Predictions of a model fitted to DFT for materials that may not exist (not first-principles results).

amorphous Hf0.8P0.2O1.8N0.2 gate dielectric on GaN | ML-r2SCAN with hybrid band edges (remark: a learned potential made the glass; this method failed a lab check) | ΔE_c (barrier for electrons) 2.20 eV
monolayer WSi2N4 on Mg(0001) | ML-r2SCAN+rVV10 | unrelaxed W_sep 0.21 J m⁻²
N1 O3(0001) surface in #182 | ML-RPBE | RPBE-calculated adsorption energy E_ads for CO -0.19 eV
fcc Cu (100)/trigonal BeF2 (10-10) stack | ML-r2SCAN+rVV10 (remark: this method failed a lab check) | W_sep 0.57 J m⁻²
amorphous Sn12As17S35Te36 | ML-hybrid DFT (HSE06) (remark: a learned potential made the glass) | predicted electronic band gap ignoring tail states 1.59 eV
W3Hf/amorphous HfO2 interface | ML-DFT (r2SCAN) (remark: a learned potential made the glass; this method failed a lab check) | Φ_m,eff 3.67 eV
Al4 Cr1 Rh5 in #65 | ML-DFT (r2SCAN) | E_f -0.96 eV/atom
Pb1 S6 Sr2 U1(2-1-13) surface in #146 | ML-r2SCAN+rVV10 | VBM depth below vacuum 5.38 eV